Note: every value here is a machine-learned estimate of the named method's result; none was calculated or measured. Some random noise has been added.

The estimated HSE06 prediction for the pair dissociation energy (energy needed to split the neutral pair into isolated neutral defects) of ZrSiO4 (I41/amd) with the V_Si defect sitting right next to Hf substituting for Si is 2.4 eV.
Result for Bi occupying one In site directly beside interstitial Pt in InGaZnO4 (P2/m) (remark: all defects neutral), estimated HSE06 level, pairwise binding energy: 0.3 eV.
The neutral-pair binding energy obtained with estimated HSE06 for an extra Ni atom between lattice sites and Mo substituting for Si on neighbouring sites in HfSiO4 (I41/amd) is 5.2 eV.
For the complex binding energy (sum of the two neutral formation energies minus that of the neutral pair) of the V_Te defect next to a single Be atom replacing Te in monolayer MoTe2, estimated HSE06 yields about 0.3 eV.
For the defect-pair binding energy (all species neutral, positive for attraction) of AlAs containing Ti at a site normally held by Al and one Ti atom in an interstitial position as nearest neighbours, estimated HSE06 yields 1.07 eV.
The neutral binding energy (referenced to the two isolated neutral defects, positive if pairing is favoured) obtained with estimated HSE06 for a pair of adjacent defects in BAs comprising one Nb atom in place of a host B atom and the C interstitial is 2.22 eV.
In the estimated HSE06 description of Ta substituting for Sn and a single Hf atom replacing Sn on neighbouring sites in SnO (P4/nmm), the binding energy (drop in energy from two distant neutral defects to one neutral pair) is about -0.18 eV.
For the nearest-neighbour pair of one B atom in place of a host Y atom and the F-on-O substitution in Y2O3 (Ia-3) (remark: all defects neutral), the estimated HSE06 binding energy is 1.56 eV.
